Machine-learning estimates, not calculations

When Cr migration by the interstitial mechanism in WSe2 (space group P63/mmc) (bulk 2H, charge +3) is calculated with ML-predicted r2SCAN, the migration barrier is 1.4 eV. When W on In's site next to interstitial Co in bixbyite In2O3 (space group Ia-3) is calculated with surrogate HSE06, the Eb (positive if bound) for W_In^••• + Co_i^• + e⁻ → (W_In–Co_i)^••• is -0.74 eV. When the tellurium–scandium complex (Te_Si–Sc_Si) in diamond cubic silicon is calculated with estimated HSE06 (remark: shallow levels aren't counted), the ε(+/0) − Ev is 1.06 eV. When the indium–calcium complex (In_Zr–Ca_Zr) in m-zirconium dioxide is calculated with ML-predicted HSE06 (remark: shallow levels aren't counted), the Ec − ε(-/3-) is 3.54 eV.